Predictions of a model fitted to DFT for known or invented materials (not calculations):

CeFeF6 (Fm-3m) by ML-r2SCAN+U and HSE06 => electronic contribution to the dielectric constant 2.2
Ag2RuF6 (C2/m) by ML-r²SCAN => ε_∞ (r2SCAN) 3.5